Calculated results with some random noise added

crystal & symmetry & system & method & result \\
\hline
diamond cubic Si & Fd-3m & single N atom replacing Si and Al at a site normally held by Si on neighbouring sites & approximate HSE06 & binding energy at E_F = the valence band's top 1.66 eV \\
4H-SiC & P63mc & empty C lattice site next to the Ge-on-Si substitution & approximate HSE06 & Fermi-level-dependent binding energy at mid-gap 0.01 eV \\